Machine-learning estimates, not calculations

compound & theory & remark & interfacial work of separation [J m-2] \\
\hline
orthorhombic Pd$_3$Te$_2$(010)/cubic Ge(100) interface & surrogate r2SCAN+rVV10 & this method failed a lab check: work of separation & 2.44 \\